Surrogate-model predictions

Calculations on a complex of silicon in place of one oxygen atom and an yttrium atom occupying a hafnium site in baddeleyite-type HfO2 with estimated HSE06 (remark: shallow levels aren't counted) yield a location of ε(+3/+1) above the valence band edge of 2.9 eV.